Machine-learning estimates, not calculations

ML-r2SCAN predicts that substitutional B on the Hf sublattice diffusing with a Hf vacancy in the -5 charge state in HfO2 (polar orthorhombic) has a migration barrier of 2 eV.
ML-HSE06 gives antimony on the carbon site next to vanadium on the silicon site in 3C-SiC (F-43m) an association energy for Fermi level at the conduction band minimum (positive = bound) of 1.26 eV.